The following values are all machine-learning estimates of the named functional's results, rather than calculations or measurements. Some random noise has been added.

Our estimated r2SCAN estimate of the relaxed adhesion energy (work per area to split the interface, minimized over which surface keeps the impurity) for an interface holding 10.7 atoms/nm² of O between Ni(111) and rutile-type TiO2(101) (remark: not checked against measurements) is 0.1 J/m2.
Using estimated r2SCAN, we find that the relaxed interfacial work of separation for rutile-type RuO2(110) covered first with 6.8 H atoms per square nanometre and then with Ag(111) (remark: not checked against measurements) is 0.6 J/m².
The value we adopt for the estimated r2SCAN relaxed film-substrate work of separation of the Bi(0001)-on-NiGe(011) (MnP structure) interface carrying 8.4 atoms of P per square nanometre (remark: not checked against measurements) is 0.1 J/m².
With the estimated r2SCAN functional, the interfacial work of separation (both surfaces relaxed, impurity retained by the one that binds it more strongly) for the Co(0001)/Al-ended 211 MAX-type Ti2AlN(0001) boundary decorated with Ti at 0.15 monolayer coverage (remark: not checked against measurements) works out to 3.6 J/m².
The work of separation (relaxed, with the impurity staying on whichever surface gives the lower energy) that estimated r2SCAN assigns to a film of Sn(100) on Mo-ended cubic perovskite-type SrMoO3(001) with 9.6e14 atoms/cm² of Mn at the interface (remark: not checked against measurements) is 2.4 J/m².
